ML-r2SCAN+rVV10 predicts that amorphous W57Fe43 at 1.526 g/cm³ (remark: a learned potential made the glass) has a per-atom formation energy of 0.5 eV/atom.

ML-r2SCAN+rVV10 gives a-HfO₂–Al₂O₃–La₂O₃–Ta₂O₅ (57.1 mol% HfO₂, 24.3 mol% Al₂O₃, 12.9 mol% La₂O₃, 5.7 mol% Ta₂O₅) (remark: a learned potential made the glass) a per-atom formation energy of -3.5 eV/atom.

ML-r2SCAN gives amorphous Fe₅₅Co₁₈Zr₁₆Ti₁₁ alloy (at.%) (remark: a learned potential made the glass) a per-atom formation energy of 0.0 eV/atom.

ML-r2SCAN+rVV10 predicts that a-K₂O–Y₂O₃ (74 mol% K₂O, 26 mol% Y₂O₃) (remark: a learned potential made the glass) has a per-atom formation energy of -2.3 eV/atom.

ML-r2SCAN+rVV10 predicts that amorphous Zr71Y22Lu7 oxide (remark: a learned potential made the glass) has a per-atom formation energy of -3.7 eV/atom.

ML-r2SCAN+rVV10 gives amorphous Hf64La23Ni13 oxide (remark: a learned potential made the glass) a per-atom formation energy of -3.6 eV/atom.

ML-r2SCAN gives a-W₆₂Co₁₂Al₆Se₂₀ (at.%) (remark: a learned potential made the glass) a per-atom formation energy of 0.2 eV/atom.

ML-r2SCAN predicts that amorphous Fe₆₄Mg₂₅B₁₁ alloy (at.%) (remark: a learned potential made the glass) has a per-atom formation energy of 0.1 eV/atom.

ML-r2SCAN+rVV10 predicts that amorphous Si89Ta9La2 oxide (remark: a learned potential made the glass) has a per-atom formation energy of -3.0 eV/atom.

ML-r2SCAN+rVV10 gives a-HfO₂–Al₂O₃–SiO₂ (80.5 mol% HfO₂, 14.9 mol% Al₂O₃, 4.6 mol% SiO₂) (remark: a learned potential made the glass) a per-atom formation energy of -3.6 eV/atom.

ML-r2SCAN+rVV10 gives a-SiO₂–CaO–TiO₂ (65 mol% SiO₂, 23 mol% CaO, 12 mol% TiO₂) (remark: a learned potential made the glass) a per-atom formation energy of -3.1 eV/atom.

ML-r2SCAN+rVV10 gives amorphous Ge54Se46 (remark: a learned potential made the glass) a per-atom formation energy of -0.1 eV/atom.